Q: What does ML-r²SCAN+rVV10 give for amorphous Se$_{91}$Y$_9$ (remark: a learned potential made the glass)?
A: The Young's modulus is 14.8 GPa.

Q: What does ML-r²SCAN+rVV10 give for Al6 S13 Si1 Tl4 in I$\bar{4}$c2, No. 120?
A: The enthalpy of formation is -1.07 eV/atom.